None of the values below was calculated or measured; each is a machine-learned estimate of what the named method would yield. Some random noise has been added.

Q: What is the estimated HSE06 binding energy (positive if they attract) (between neutral defects) for vanadium on Al's site next to interstitial Na in α-Al2O3 (R-3c)? A: 0.98 eV.
If you need the complex binding energy (positive means attraction) for neutral defects for a Hf–F defect pair (Hf_Si–F_Ge) in zinc-blende SiGe (an ordered alloy), estimated HSE06 gives about 3.1 eV.
If you need the bulk-to-interface transfer energy (dopant energy at the best interface site minus that in the semiconductor) for substitutional Mg on the Si site sitting between the PdCoO2 film and the Si (111) surface (remark: an idealized interface), estimated r²SCAN gives -2.3 eV.
For LaOBr (001) covered first with S impurities at 8.2e14 cm⁻² and then with Ag (111) (remark: this method failed a lab check: a work of adhesion's change between two substrates), the impurity-modified work of separation expected from estimated r2SCAN+rVV10 is about 0.4 J m⁻².
The estimated HSE06 value of the Eb (neutral pair from neutral constituents, energy released on pairing) for the nitrogen-hydrogen pair (N_{i}–H_{Se}) in 2H-WSe2 is 3.7 eV.
[estimated r2SCAN+rVV10] The interfacial work of separation for the interface between Ce (111) and MoB (110) containing a sheet density of 9.4e14 Zr atoms per cm² (remark: this method has passed no lab check, and failed one on pairs that react) is 2.5 J m⁻².
